Output of a DFT surrogate for materials that may not exist (not calculations)

Within ML-r2SCAN+rVV10, Sc16V3Te10As8Se2 [P21/m, no. 11] is found to have a ΔEf with SOC of -1.46 eV per atom. Within ML-DFT-r2SCAN, Au6Al2Ga [Cm] is found to have a ΔEf with SOC of -0.23 eV per atom.